Surrogate-model predictions

Compound; Symmetry; System; Method; Remark; Result
SiGe, ordered as zinc blende (the real alloy is random); -; extra, interstitial nickel atom beside bismuth on the silicon site; ML-HSE06; -; pair binding energy (Bi_Si(-1) + Ni_i(0) → Bi_Si–Ni_i(-1)) 0.19 eV
3C-SiC; -; Ag_Si substitutional defect with one In atom in place of a host C atom as its nearest neighbour; ML-estimated HSE06; shallow levels aren't counted; +1/0 charge-state transition energy above the VBM 0.52 eV
baddeleyite-type HfO2; -; F occupying one O site in the first coordination shell of Li substituting for Hf; ML-estimated HSE06; -; pair binding energy (F_O(+1) + Li_Hf(-1) → F_O–Li_Hf(0)) 0.94 eV
wurtzite AlN; P63mc; complex of an Ag_Al substitution and B substituting for Al; estimated HSE06; -; complex binding energy, Ag_Al(+1) + B_Al(+1) → Ag_Al–B_Al(+2) 0.22 eV
monoclinic ZrO2; -; Cl on O's site next to I on O's site; surrogate HSE06; -; fixed-charge binding energy for Cl_O(0) + I_O(-1) → Cl_O–I_O(-1) 0.6 eV
wurtzite ZnO; -; 1NN complex of one Mg atom in place of a host Zn atom with a single Te atom replacing O; ML-HSE06; shallow levels aren't counted; transition level above valence band (+2/+1) 0.35 eV
Hf0.5Zr0.5O2 in hafnia's polar orthorhombic form, with Hf and Zr in alternate (001) planes; -; W on Zr's site next to interstitial Na; ML-predicted HSE06; shallow levels aren't counted; +1/0 thermodynamic level (from VBM) 4.57 eV
theta-Al2O3; -; F on O's site next to Ta on Al's site; surrogate HSE06; shallow levels aren't counted; +1/0 level, VBM-referenced 5.39 eV
α-quartz SiO2; -; complex of a potassium interstitial and a sodium atom at an interstitial site; ML-predicted HSE06; -; binding energy with the Fermi level at the conduction band's bottom -0.07 eV
beta-Ga2O3; -; F substituting for O paired with a Ni atom at an interstitial site; ML-predicted HSE06; -; neutral binding energy 0.21 eV
β-Si3N4; P63/m; Mg in place of one Si atom next to a Be atom at an interstitial site; ML-estimated HSE06; shallow levels aren't counted; ε(0/-2) above the valence band maximum 4.82 eV
diamond cubic Si; Fd-3m; one Li atom in an interstitial position paired with the As_Si substitutional defect at nearest-neighbour distance; surrogate HSE06; shallow levels aren't counted; +2/0 thermodynamic level (from VBM) 0.89 eV
wurtzite GaN; -; Al on Ga's site next to As on Ga's site; ML-estimated HSE06; -; binding energy for E_F pinned at mid-gap -0.03 eV
CuAu-I ordered InGaAs2; P-4m2; complex of C on the As site and La in place of one Ga atom, an ordered alloy; ML-predicted HSE06; -; binding energy of the complex formed via C_As(-1) + La_Ga(0) → C_As–La_Ga(-1) 0.39 eV
zinc-blende ZnTe; -; Mn_Zn-V_Zn pair in the -3 charge state; estimated r2SCAN; -; hopping barrier for long-range diffusion 1.29 eV
Si2N2O; Cmc21; Cl_O-O_N pair; ML-predicted HSE06; -; binding energy (positive if they attract) (between neutral defects) 2.43 eV